crystal	symmetry	case	method	remark	result
amorphous Si0.52B0.24C0.16N0.08 (density 2.537 g/cm³)	-	-	ML-r2SCAN+rVV10	a learned potential made the glass	ΔE_form 0.12 eV atom⁻¹
aravaipaite (Pb3AlF9·H2O)	P-1, triclinic	-	ML-r²SCAN	-	effective mass of electrons 1.21 m_0
Rh3InPbSe2	R-3m	(01-15) surface	ML-r2SCAN+rVV10	-	surface formation energy 1.14 J m-2
interface of β-Al1.25In0.25Ga0.5O3 with β-Al0.5In0.25Ga1.25O3 on β-Ga2O3(001)	-	-	an ML model of a dielectric-dependent hybrid + SOC	this method failed a lab check	CBO (β-Al0.5In0.25Ga1.25O3 − β-Al1.25In0.25Ga0.5O3) -0.46 eV
Ga4La2Pt3Ru	Pmn21, orthorhombic	(010) surface plane	ML-r²SCAN	-	surface formation energy 1.25 J m-2
interface of Al0.4375Ga0.5625As with In0.4375Al0.0625Ga0.5P on Ge(001)	-	-	ML-HSE06 + SOC	this method failed a lab check	CBO (In0.4375Al0.0625Ga0.5P − Al0.4375Ga0.5625As) -0.12 eV
Ge2SSe3	C2/m, monoclinic	-	ML-HSE	-	optical dielectric constant 6.08
interface of In0.25Al0.75P0.875Sb0.125 with Si on Si(001)	-	-	ML-HSE06 + SOC	this method failed a lab check	CBO (Si − In0.25Al0.75P0.875Sb0.125) -0.11 eV
Ba7CaIr2O12	R32, rhombohedral	-	ML-r²SCAN	-	effective mass of electrons 6.1 m_0
ferroelectric orthorhombic ZrO2(110) with a tetragonal ZnGeP2(110) overlayer	-	-	ML-r2SCAN+rVV10 with HSE06 band edges	-	VBO (ZnGeP2 − ZrO2) 3.33 eV
AsCsGe2Sb2Sn	C2/m, monoclinic	-	ML-HSE	-	estimated band-gap energy 0.99 eV
hexagonal TaSi2(10-11) on orthorhombic AlGaN2(010) [wurtzite (10-10)]	-	-	ML-r2SCAN+rVV10	this method failed a lab check	work per unit area to separate the interface into two free surfaces 2.41 J m-2
AsPRu2Sr	I4mm, tetragonal	-	ML-r²SCAN	-	bulk modulus B 88 GPa
Rb2(C6HO4Br2)2(C6H2O4Br2)·6H2O	P-1, triclinic	-	ML-r2SCAN+rVV10	-	ΔE_f -0.72 eV atom⁻¹
1L WSe2/NiSi2(111)	-	-	ML-r2SCAN+rVV10	-	unrelaxed work of adhesion 0.36 J m-2
trigonal Sb2Te(0001) on rhombohedral PtTe(0001)	-	-	ML-r2SCAN+rVV10	this method failed a lab check	work per unit area to separate the interface into two free surfaces 0.41 J m-2